Estimated by a model fitted to DFT

β-Ga2O3, interstitial Mn in the first coordination shell of one P atom in place of a host Ga atom
functional: estimated HSE06
remark: shallow levels aren't counted
ε(+5/+4) − E_V: 0.94 eV

bulk 2H-WSe2, complex of a Na_W substitution and a Co_i interstitial
functional: surrogate HSE06
remark: shallow levels aren't counted
ε(-2/-3) above the valence band maximum: 1.41 eV

wurtzite AlN [P63mc], substitutional W on the Al site as a nearest neighbour of C at a site normally held by N
functional: surrogate HSE06
remark: shallow levels aren't counted
thermodynamic charge transition level (-1/-2) from the valence band: 5.58 eV

wurtzite GaN, Be on Ga's site next to Ta on Ga's site
functional: ML-HSE06
remark: shallow levels aren't counted
thermodynamic +1/0 level above the valence band: 2.97 eV

theta-Al2O3 [C2/m], Be interstitial next to an interstitial Co atom
functional: ML-estimated HSE06
remark: shallow levels aren't counted
transition level for +1/0 relative to the VBM: 5.6 eV

β-Si3N4, Sr occupying one Si site paired with the C-on-Si substitution at nearest-neighbour distance
functional: surrogate HSE06
remark: shallow levels aren't counted
transition level above valence band (0/-1): 1.76 eV

C-type Y2O3, Hf on Y's site next to Sr on Y's site
functional: surrogate HSE06
remark: shallow levels aren't counted
0/-1 thermodynamic level (from VBM): 5.4 eV

anatase TiO2, O vacancy paired with a C atom at an interstitial site
functional: ML-predicted HSE06
remark: shallow levels aren't counted
+2/+1 thermodynamic level (from VBM): 3.32 eV

monoclinic HfO2 [P21/c], In on Hf's site next to P on O's site
functional: ML-estimated HSE06
remark: shallow levels aren't counted
+6/+4 level, VBM-referenced: 1.26 eV

m-ZrO2, vanadium interstitial defect adjacent to a beryllium interstitial defect
functional: ML-HSE
remark: shallow levels aren't counted
(0/+1) defect level above the top of the valence band: 4.25 eV

HfSiO4 [I41/amd], nearest-neighbor pair of Zn at a Si site and Sc substituting for Hf
functional: ML-HSE06
remark: shallow levels aren't counted
ε(-1/-2) − E_V: 1.72 eV

3C-SiC [F-43m], Cd on C's site next to interstitial Li
functional: estimated HSE06
remark: shallow levels aren't counted
0/-1 charge-state transition energy above the VBM: 1.19 eV

hexagonal BN, Sr_B-F_i pair
functional: surrogate HSE06
remark: shallow levels aren't counted
-1/-2 level, VBM-referenced: 3.76 eV

diamond, nearest-neighbor pair of a tellurium atom occupying a carbon site and substitutional palladium on the carbon sublattice
functional: ML-predicted HSE06
remark: shallow levels aren't counted
E(-1/-2) − E_VBM: 5.2 eV

alpha-quartz SiO2 [P3221], As_Si-Nb_Si complex
functional: ML-HSE06
remark: shallow levels aren't counted
(-1/-2) level measured from the valence band maximum: 6.94 eV

sinoite (disilicon dinitride oxide), N on the O site adjacent to a vanadium interstitial defect
functional: estimated HSE06
remark: shallow levels aren't counted
(1-/2-) thermodynamic transition level above the valence band edge: 6.18 eV